Machine-learning estimates for known or invented materials:

In0.5Al0.5P/GaAs0.8125Sb0.1875 on AlAs0.875Sb0.125(001) | ML-HSE06 + spin-orbit coupling (remark: this method failed a lab check) | electron barrier from the first layer into the second -0.21 eV
RhNiMgSc in P4mm | ML-r2SCAN meta-GGA | formation energy -0.58 eV/atom
TiYO3 in Cc, (10-1) surface plane | ML-r2SCAN+U+rVV10 | ionization potential 3.21 eV
VSeF3 in P2_1/c, for T = 300 K | ML-r2SCAN+U | isotopically pure lattice thermal conductivity 1.50 W/(m K)
β-Ga2O3/β-In0.5Ga1.5O3 on β-Al0.5Ga1.5O3(010) | an ML model of a dielectric-dependent hybrid + spin-orbit coupling (remark: this method failed a lab check) | electron barrier from the first layer into the second -0.56 eV
amorphous Ge10Si10P12Se68 | ML-r2SCAN+rVV10 (remark: a learned potential made the glass) | density 3.72 g/cm³
Zr2Pd on top of GaAs (110) | ML-r2SCAN meta-GGA | interface energy -0.25 J/m²
Na2Sr2Ag2GeBi3 in P3m1 | ML-r2SCAN meta-GGA | predicted band gap 0.00 eV
PdNbS3 in C2/m | ML-r2SCAN+rVV10 | shear modulus 21.5 GPa
Ga2Mo4N3 in P-6m2, (10-10) surface plane | ML-r2SCAN meta-GGA | surface energy 1.87 J/m2
CrIn2ScO6 in R3 | ML-r2SCAN+U | formation energy -2.51 eV/atom
Sr3HoRhO6 in R-3c | ML-r2SCAN and HSE06 | electronic permittivity 4.10
C in the Ni matrix (T = 500 K) | ML-r2SCAN meta-GGA | free energy of segregation to grain boundaries -0.82 eV
Au2S3 in P-6 | ML-r2SCAN and r2SCAN+rVV10 | static dielectric constant 9.1
amorphous As21Si10Se42Te27 | ML-HSE06 hybrid DFT (remark: a learned potential made the glass) | predicted gap without tail states 1.91 eV
amorphous tin tantalum boron zinc oxide (Sn0.39Ta0.3B0.2Zn0.11O1.94) | ML-r2SCAN+rVV10 (remark: a learned potential made the glass) | density 6.32 g/cm³
YCuSnSeS2 in Cmcm, As on S's site | ML-r2SCAN with HSE06 band edges (remark: further charges may be stable) | transition level above valence band (0/-1) 0.21 eV
GaGeH3CO3 in R-3, (01-12) surface plane, from the bulk band edges | ML-r2SCAN meta-GGA | ionization potential 7.06 eV
C7H4N3OTl in P-1 | ML-r2SCAN+rVV10 | hole mass 4.4 m_e
ScSi2Te4 in Fdd2 | ML-r2SCAN+rVV10 | shear modulus 14.2 GPa
MnSc4 in Cmmm | ML-r2SCAN, quasi-harmonic to first order | mean linear thermal expansion at 300 K by r2SCAN 11.8 10⁻⁶/K
C20H14 in P2_1, (001) surface plane, from the bulk band edges | ML-r2SCAN meta-GGA | ionization potential 4.89 eV
GaP–Ge0.1875Si0.8125 heterointerface grown on Si0.25Ge0.75(001) | ML-HSE06 + spin-orbit coupling (remark: this method failed a lab check) | electron barrier from the first layer into the second -0.46 eV
amorphous Co-B-Al alloy (17 at.% B and 7 at.% Al, balance Co) | ML-r2SCAN meta-GGA (remark: a learned potential made the glass) | density 7.97 g/cm³